To the reader: each result here is what a machine-learned model estimates the named functional would give, not a calculation or measurement. Some random noise has been added.

This section concerns Sb(0001) bonded to Si-ended W5Si3-type W5Si3(110) with 3.7e14 Cr atoms per square centimetre in between (remark: not checked against measurements), whose relaxed separation energy per unit area in ML-estimated r2SCAN is 1.3 J/m².
In this work, the interfacial work of separation for Ir(111)/rock salt-type SrO(110) with a sheet density of 1.2e15 Cl atoms per cm² between film and substrate (remark: not checked against measurements) at the ML-estimated r2SCAN level is 0.8 J/m2.
[ML-estimated r2SCAN+rVV10] The work of separation (relaxed, with the impurity staying on whichever surface gives the lower energy) for the CuPd(110)/rock salt-type VN(001) interface after the addition of Ti impurities at 2.7e14 cm⁻² (remark: this method has passed no lab check, and failed one on pairs that react) is about 2.06 J/m².
According to ML-estimated r2SCAN+rVV10, the interfacial work of separation for a film of Bi(0001) on W-ended W2B(001) (CuAl2 structure) with Zr at a coverage of 2.43 ML at the interface (remark: this method has passed no lab check, and failed one on pairs that react) equals about 3.19 J/m².
For Ta2O5(100) (B-type pentoxide structure) covered first with 6.6 atoms of B per square nanometre and then with Ag(111) (remark: not checked against measurements), the ML-estimated r2SCAN work of separation (relaxed, with the impurity staying on whichever surface gives the lower energy) is 0.8 J/m2.
If you need the work of adhesion (energy per area to part the interface into relaxed surfaces, leaving the impurity where the energy is lower) for the interface between Ga(010) and Sr-ended SrVO3(001) (cubic perovskite structure) containing an amount of Cl equivalent to 1.12 ML (remark: this method has passed no lab check, and failed one on pairs that react), ML-estimated r2SCAN+rVV10 gives about 1.06 J/m².
For a system consisting of the In(101)/ZrO2(001) (baddeleyite structure) boundary decorated with a sheet density of 4.5e14 B atoms per cm² (remark: not checked against measurements), the ML-estimated r2SCAN interfacial work of separation (both surfaces relaxed, impurity retained by the one that binds it more strongly) is 0.2 J/m².
As for a layer of Ni(001) on a substrate of TiO2-ended cubic perovskite-type SrTiO3(001) with S at an areal density of 11.9 nm^-2 sandwiched between them (remark: this method failed a lab check: a work of adhesion's change between two substrates), the work of separation (relaxed separated slabs minus the joined interface, per unit area, with the impurity on its preferred side) with ML-estimated r2SCAN+rVV10 comes out at about 0.48 J/m².
Density functional theory with ML-estimated r2SCAN+rVV10 puts the relaxed interfacial work of separation for Mo(110) on Co-ended FeSi-type CoSi(111) with N at a dose of 2.0e14 cm^-2 between them (remark: this method has passed no lab check, and failed one on pairs that react) at 3.9 J/m².
Within the ML-estimated r2SCAN+rVV10 approximation, the relaxed film-substrate work of separation for Sn(100) in contact with Nb-ended 211 MAX-type Nb2AlC(0001) across an interface containing an amount of Cl equivalent to 1.20 ML (remark: this method has passed no lab check, and failed one on pairs that react) takes the value about 0.9 J/m².
We report the ML-estimated r2SCAN work of separation after relaxation for the Cu(111)-on-TaN-ended TaN(11-21) (ε-TaN structure) interface carrying O at a dose of 5.7e14 cm^-2 (remark: not checked against measurements) as about 1.28 J/m2.
Entry for the Ba(110)/CuAl2-type Ta2Si(112) interface with 5.0e14 P atoms per square centimetre (remark: not checked against measurements): ML-estimated r2SCAN work of separation after relaxation = 1.6 J/m².
For the separation energy per unit area (after relaxation, impurity kept on the side that minimizes the energy) for Co(0001) in contact with rhombohedral oxyfluoride-type YOF(0001) across an interface containing 8.1 N atoms per square nanometre (remark: this method failed a lab check: a work of adhesion's change between two substrates), the ML-estimated r2SCAN+rVV10 value is 0.59 J/m².
Result for Mo(110) in contact with SiO2(100) (rutile structure) across an interface containing 9.0e14 N atoms per square centimetre (remark: not checked against measurements), ML-estimated r2SCAN level, relaxed work of separation: 0.4 J/m2.
